Surrogate-model predictions

ML-r²SCAN+rVV10 run on Al(100) [Fm3̄m]/NdPt₂(110) [Fd3̄m] finished: separation work = 3.42 J/m2
ML-r²SCAN+rVV10 run on In(101)/Li-terminated LiAlO₂(101) (γ-LiAlO2 type) stack (remark: this method failed a lab check: a work of adhesion's change between two substrates) finished: ideal work of separation (W_sep) = 0.5 J/m2
ML-r²SCAN+rVV10 run on K₂PdCl₄(001) [P4/mmm]/Cs₂P₃(001) [Fmmm] finished: separation work = 0.66 J/m2
ML-r²SCAN+rVV10 run on CoGa(110) [Pm3̄m]/Ag₂BaSnS₄(001) [I222] (remark: this method failed a lab check: work of separation) finished: separation work = 0.83 J/m2
ML-r²SCAN+rVV10 run on GdSb(100) [Fm3̄m]/Cu₃Au(111) [Pm3̄m] finished: separation work = 1.86 J/m2
ML-r²SCAN+rVV10 run on Ru₅Si₃(100) [Pbam]/Ag₃Sn(021) [Pmmn] finished: separation work = 2.7 J/m2
ML-r²SCAN+rVV10 run on Sn(110) [I4₁/amd]/Bi₂Te₂S(0001) [R3̄m] (remark: this method failed a lab check: work of separation) finished: separation work = 0.34 J/m2
ML-r²SCAN+rVV10 run on Ta₅Ge₃(101) [I4/mcm]/LaPd₃(111) [Pm3̄m] finished: separation work = 2.96 J/m2
ML-r²SCAN+rVV10 run on Fm-3m NdTe(100) on R-3m Ba2NF(10-14) (remark: this method failed a lab check: work of separation) finished: separation work = 0.78 J/m2
ML-r²SCAN+rVV10 run on YSb(100) [Fm3̄m]/InP(100) [F4̄3m] (remark: this method failed a lab check: work of separation) finished: separation work = 1.23 J/m2
ML-r²SCAN+rVV10 run on Pt(111)/Co-terminated CoSi(111) (FeSi type) stack (remark: this method has passed no lab check, and failed one on pairs that react) finished: ideal work of separation (W_sep) = 3.84 J/m2
ML-r²SCAN+rVV10 run on Sr(111)/LiNbO₃(112̄0) (lithium niobate type) stack (remark: this method failed a lab check: a work of adhesion's change between two substrates) finished: ideal work of separation (W_sep) = 1.51 J/m2